Predictions of a model fitted to DFT for materials that may not exist (not simulated directly)

We ran ML-r²SCAN on Zn4CaSe5 [P3m1] (remark: without LO-TO splitting) and found that its highest optical phonon frequency at Γ is 288 cm^-1.